Estimates for ideal, clean interfaces

{"formula": "film of cubic Ir(100) on rhombohedral CsICl2(01-12)", "xc": "estimated r2SCAN+rVV10", "remark": "this method failed a lab check: work of separation", "work per unit area to separate the interface into two free surfaces [J/m²]": 1.48}